Learned estimates of DFT results for real and hypothetical materials (not calculations).

[ML-HSE06 on a learned potential's paths] Ba5CaPaClO8 in R3m, O migration by the vacancy mechanism, charge: -2, path: the easiest: migration barrier Em = 0.70 eV
[ML-r²SCAN on a learned potential's paths] CaTi7N8 in Fm-3m, N migration by the vacancy mechanism, path: the easiest: migration barrier Em = 3.35 eV
[ML-r²SCAN on a learned potential's paths] hexagonal C2 Mo1 in P6_3/mmc, vacancy-mediated C self-diffusion, path: the easiest: migration barrier Em = 1.40 eV
[ML-r²SCAN on a learned potential's paths] cubic Ag1 Cu3 in Pm-3m, Cu_i migration, path: the easiest: migration barrier Em = 0.13 eV